Machine-learning estimates, not calculations

{"compound": "zinc-blende InP", "space_group": "F-43m", "system": "W-on-In substitution and the Zn_In substitutional defect side by side", "method": "estimated HSE06", "remark": "shallow levels aren't counted", "transition level above valence band (+1/0) [eV]": 0.97}
{"compound": "4H-SiC", "system": "B on Si's site next to interstitial N", "method": "estimated HSE06", "remark": "shallow levels aren't counted", "energy of the -1/-2 transition above the valence band top [eV]": 2.83}